Estimates, from a fitted model

For each compound: ML-estimated band gap [eV]; ML-estimated modulus of rigidity [GPa]; ML-estimated bulk modulus [GPa]; ML-estimated formation enthalpy [eV/at.]; ML-estimated heat conductivity [W/(m K)]
RbInS<sub>6</sub>Pb<sub>2</sub> | 1.84 14 25 -0.60 0.79
Sr5Gd8Mn4O21 | 3.04 63 120 -3.25 1.9
Er(AgSe)3 | 1.07 20 56 -0.81 0.45
SbTeIr | 0.64 80 140 -0.51 8.0
Zn<sub>0.56</sub>Mg<sub>0.44</sub>Se | 3.33 22 57 -1.14 4.1
La<sub>5</sub>As<sub>2</sub>Se<sub>9</sub>Cl<sub>3</sub> | 1.97 23 47 -1.74 0.8
Ca<sub>0.9</sub>Fe<sub>0.1</sub>S | 2.77 37 63 -2.24 3.4
FeTm2O4 | 2.49 59 150 -3.23 3.2
Sb<sub>2</sub>Mo<sub>0.47</sub>W<sub>0.53</sub>O<sub>6</sub> | 2.41 36 51 -1.73 1.9
SrAlGaTe<sub>4</sub> | 1.40 16 27 -0.94 1.0
As<sub>0.03</sub>P<sub>0.97</sub> | 0.49 20 24 -0.02 14
Ge<sub>0.2</sub>Pb<sub>0.8</sub>S | 1.41 18 34 -0.47 0.62
KBiP2S5.52Se0.48 | 2.18 12 24 -0.58 0.77
SrAl<sub>2</sub>As<sub>2</sub> | 1.01 41 61 -0.83 7.3
BaLa<sub>3</sub>PdCCl<sub>9</sub> | 2.76 16 38 -2.32 0.63
InAg<sub>1.75</sub>Sb<sub>5.75</sub>Se<sub>9.9</sub>S<sub>1.1</sub> | 1.08 15 33 -0.28 0.52